# Machine-learning estimates (not calculations)

- Ti₂VAl in C2, No. 5, Al–V antisite pair, charge: 0: ML-DFT (r2SCAN) formation energy of a pair of neighbouring anti-site defects 0.1 eV